## Sn4S3Se (Cmmm)
ML-r2SCAN+rVV10 results
R(633 nm): 56 %

## Ba4Tb4Bi7Sb2Au3 (C2/m)
ML-r2SCAN+rVV10 results
R(633 nm): 46 %

## Ca4AlIn3Pd2Rh6 (P1)
ML-r2SCAN results
R(633 nm): 59 %

## tetragonal YCr<sub>2</sub>Si<sub>2</sub>C (P4/mmm)
ML-r2SCAN results
R(633 nm): 50 %

## CeGeSn (Pnma)
ML-r2SCAN results
R(633 nm): 53 %

## rhombohedral NdScSb<sub>2</sub> (R-3m)
ML-r2SCAN+rVV10 results
R(633 nm): 41 %

## La3Ir2Pt2Si4 (Immm)
ML-r2SCAN results
R(633 nm): 44 %

## orthorhombic Zr<sub>16</sub>Ti<sub>24</sub>In<sub>21</sub>Sn<sub>3</sub> (Immm)
ML-r2SCAN results
R(633 nm): 54 %

## monoclinic NiPPt<sub>3</sub> (C2/m)
ML-r2SCAN results
R(633 nm): 58 %

## monoclinic SrScGa<sub>18</sub>Ag<sub>6</sub> (C2/m)
ML-r2SCAN results
R(633 nm): 75 %

## tetragonal Ca<sub>4</sub>TaIr<sub>5</sub> (P4/mmm)
ML-r2SCAN results
R(633 nm): 60 %

## monoclinic La<sub>4</sub>Ge<sub>3</sub>P<sub>3</sub>Pd<sub>12</sub> (Pm)
ML-r2SCAN results
R(633 nm): 49 %